{"compound": "TlNbTe2Se2", "space_group": "C2", "method": "ML-r2SCAN", "electron Frohlich coupling": 1.02}
{"compound": "AgLuCr2O8", "space_group": "C2/m", "method": "ML-r2SCAN", "electron Frohlich coupling": 3.42}
{"compound": "Sr3As2O6", "space_group": "P-1", "method": "ML-r2SCAN", "electron Frohlich coupling": 5.3}
{"compound": "SrBaPF", "space_group": "P4/nmm", "method": "ML-r2SCAN", "electron Frohlich coupling": 2.11}
{"compound": "Rb2BeTe2", "space_group": "Ibam", "method": "ML-r2SCAN", "electron Frohlich coupling": 2.11}
{"compound": "BiCr3Al3YO12", "space_group": "R3", "method": "ML-r²SCAN+U", "electron Frohlich coupling": 3.13}
{"compound": "RbTeF5", "space_group": "Pnma", "method": "ML-r2SCAN", "electron Frohlich coupling": 6.8}
{"compound": "UZn2O5", "space_group": "C2/c", "method": "ML-r2SCAN", "electron Frohlich coupling": 11.7}
{"compound": "SnTlSe3", "space_group": "P-1", "method": "ML-r²SCAN+rVV10 and r²SCAN", "electron Frohlich coupling": 1.55}
{"compound": "Al2Te2Se", "space_group": "Cmc2_1", "method": "ML-r²SCAN+rVV10 and r²SCAN", "electron Frohlich coupling": 0.54}
{"compound": "Ag4SrBaGe2Te8", "space_group": "Fmmm", "method": "ML-r²SCAN+rVV10 and r²SCAN", "electron Frohlich coupling": 0.68}
{"compound": "Ca2ScLuO5", "space_group": "Ima2", "method": "ML-r2SCAN", "electron Frohlich coupling": 2.46}
{"compound": "OSe5", "space_group": "C2", "method": "ML-r²SCAN+rVV10 and r²SCAN", "electron Frohlich coupling": 0.42}
{"compound": "Li8AlTeP2N", "space_group": "P-1", "method": "ML-r2SCAN", "electron Frohlich coupling": 1.17}
{"compound": "CdDyRbTe3", "space_group": "Cmcm", "method": "ML-r²SCAN+rVV10 and r²SCAN", "electron Frohlich coupling": 1.78}
{"compound": "MgLiAs", "space_group": "P4/nmm", "method": "ML-r2SCAN", "electron Frohlich coupling": 0.83}
{"compound": "C3H5N5O3Sr", "space_group": "Cc", "method": "ML-r²SCAN+rVV10 and r²SCAN", "electron Frohlich coupling": 7.9}
{"compound": "SrBaMo2O8", "space_group": "I-4m2", "method": "ML-r2SCAN", "electron Frohlich coupling": 4.1}
{"compound": "Sn6Tl6MgCs6", "space_group": "R-3", "method": "ML-r2SCAN", "electron Frohlich coupling": 0.93}
{"compound": "Tl2GaSeS2O12F3", "space_group": "C2/c", "method": "ML-r2SCAN", "electron Frohlich coupling": 7.0}
{"compound": "Y6TeO12", "space_group": "R-3", "method": "ML-r2SCAN", "electron Frohlich coupling": 2.58}
{"compound": "TaAg3S2Se2", "space_group": "Cmm2", "method": "ML-r²SCAN+rVV10 and r²SCAN", "electron Frohlich coupling": 0.251}
{"compound": "Ir2Pb3(GeO3)3F2", "space_group": "P63/mmc", "method": "ML-r²SCAN+rVV10 and r²SCAN", "electron Frohlich coupling": 2.76}
{"compound": "K5CaTaP4", "space_group": "Cc", "method": "ML-r2SCAN", "electron Frohlich coupling": 2.44}
{"compound": "NpTl2GeS4", "space_group": "P2/m", "method": "ML-r²SCAN+rVV10 and r²SCAN", "electron Frohlich coupling": 3.19}
{"compound": "GaCdSbS", "space_group": "R3m", "method": "ML-r²SCAN+rVV10 and r²SCAN", "electron Frohlich coupling": 0.164}
{"compound": "Nd3UO6Br3", "space_group": "P63/m", "method": "ML-r2SCAN", "electron Frohlich coupling": 6.6}
{"compound": "TcTl3F7", "space_group": "Cm", "method": "ML-r2SCAN", "electron Frohlich coupling": 14.2}
{"compound": "magnesium fluoride", "space_group": "Ibam", "method": "ML-r2SCAN", "electron Frohlich coupling": 3.45}
{"compound": "ErSc3Al4O12", "space_group": "P-1", "method": "ML-r2SCAN", "electron Frohlich coupling": 5.3}
{"compound": "ordered Ga0.875Al0.125Sb", "space_group": "F-43m", "method": "ML-r2SCAN", "electron Frohlich coupling": 0.0252}
{"compound": "aluminum tantalate", "space_group": "C2/m", "method": "ML-r2SCAN", "electron Frohlich coupling": 3.21}